Compound & Symmetry & System & Functional & Remark & Result \\
\hline
monoclinic NaCaSn3GeSi4 & Pm, no. 6 & - & ML-HSE & - & predicted band gap Eg 0.00 eV \\
Y0.51Zr0.34Al0.15O1.67 glass & - & - & ML-r2SCAN+rVV10 & a learned potential made the glass & formation energy E_f -3.71 eV per atom \\
tetragonal ScCuIn2 (112) & I4/mmm, no. 139 & - & ML-r2SCAN+rVV10 & - & E_surf 1.19 J/m2 \\
monoclinic Ba6SnGeS8 (10-1) & C2/m, no. 12 & from the bulk band edges & ML-HSE & - & E_vac − E_VBM 3.96 eV \\
Hf3Mn4Ni5PbO20 & P1 & - & ML-r2SCAN+U & - & shear modulus 81 GPa \\
film of YRh on H-terminated diamond(110) & - & - & ML-r2SCAN with HSE06 band edges & this method failed a lab check & Schottky barrier height for electrons 3.99 eV \\
amorphous P oxide & - & - & ML-r2SCAN with HSE06's shift & a learned potential made the glass; this method failed a lab check & predicted E_Tauc 7.15 eV \\
BaAu2GeSeS3 & P1 & N on S's site & ML-HSE & further charges may be stable & (0/-) level relative to the valence band maximum 0.17 eV \\
tetragonal PBaTiVO6 & P4/nmm, no. 129 & - & ML-HSE & - & predicted band gap Eg 1.67 eV \\
Re(0001) on ZnO(11−20) (wurtzite structure) & - & - & ML-r2SCAN+rVV10 with HSE06 band edges & - & Schottky barrier height for electrons -0.01 eV \\
triclinic PaTaCr2Ge4O16 & P-1, no. 2 & - & ML-r2SCAN+U & - & hole eff. mass 9.6 m₀ \\
cubic perovskite SrSiO3 (211) & - & - & ML-r²SCAN & - & E_vac − E_VBM 6.12 eV \\
amorphous Si0.6B0.4O1.8 on monolayer WSe2 & - & - & ML-r2SCAN with hybrid band edges & a learned potential made the glass; this method failed a lab check & conduction band offset ΔEc (positive if lower in WSe2) 2.67 eV \\
monoclinic Na3NbTl3Ga6Te9S4 & Cc, no. 9 & - & ML-HSE & - & predicted band gap Eg 1.37 eV \\
triclinic Sr4Nd4Ga3LuO16 & P1, no. 1 & - & ML-r2SCAN, over all directions & - & CBM effective mass 0.56 m₀ \\
cubic PaGe2Al & Fm-3m, no. 225 & - & ML-r²SCAN & - & intraband plasma energy at the r2SCAN level 4.71 eV \\
monoclinic Zn2V2O7 & P2_1/c, no. 14 & missing Zn atom (Va_Zn), growth conditions most conducive to defect formation & ML-r2SCAN with HSE06 band edges & further charges may be stable & E_form (EF at midgap) 2.13 eV \\
amorphous Al35Nb25Zr21W19 oxide & - & - & ML-r2SCAN+rVV10 & a learned potential made the glass & elastic modulus 84 GPa \\
orthorhombic Sr2Y2Al & Fdd2, no. 43 & Y interstitial migration, path: the easiest & ML-r2SCAN on a learned potential's paths & - & migration barrier Em 0.46 eV \\
orthorhombic Cr5Ru6Cu (001) & Immm, no. 71 & - & ML-r²SCAN & - & E_surf 2.40 J/m2 \\
monoclinic CaTeSiO5 & C2/c, no. 15 & - & ML-r2SCANh & - & ε(0) 18.8 \\
La4MgSn12 & Im-3m & - & ML-r²SCAN & - & bulk elastic modulus 56 GPa \\
monoclinic C12H22BSn & P2_1, no. 4 & - & ML-r2SCAN+rVV10 & - & CBM effective mass 3.5 m₀ \\
monoclinic ZrGe2Te6 & C2/c, no. 15 & Ag substituting for Te (Ag_Te) & ML-r2SCAN with HSE06 band edges & further charges may be stable & (+/0) level relative to the valence band maximum 0.38 eV \\
orthorhombic AuScO3 & Cmmm, no. 65 & neutral missing O atom (V_O), oxygen-rich environment & ML-r²SCAN & - & defect formation enthalpy ΔHf 1.98 eV \\
rhombohedral AgZnInTe3 & R-3m, no. 166 & - & ML-DD-r2SCANH with spin-orbit coupling & - & predicted band gap Eg 0.39 eV \\
monoclinic Fe2MoO6 & C2, no. 5 & - & ML-r2SCAN+U & - & bulk elastic modulus 30.4 GPa \\
non-crystalline B32Co11Fe49Zr8 & - & - & ML-r²SCAN & a learned potential made the glass; the modulus is about 15% above a fully relaxed glass's & elastic modulus 191 GPa \\
cubic ZnS(100)/cubic GaAs(100), coincidence cell 2 & - & - & ML-r2SCAN+rVV10 with HSE06 band edges & - & valence band offset ΔEv (positive if lower in GaAs) -1.32 eV \\
film of TaPd3 on Ge(110) & - & - & ML-r2SCAN with HSE06 band edges & this method failed a lab check & Schottky barrier height for electrons 0.55 eV \\
orthorhombic CaMnO2 & Pmn2_1, no. 31 & - & ML-HSE & - & electronic dielectric constant 3.85 \\
tetragonal Cu2GaBSe4 & I-4, no. 82 & missing Se atom (V_Se) & ML-DD-RSH-CAM & further charges may be stable & (0/-) level relative to the valence band maximum 1.60 eV \\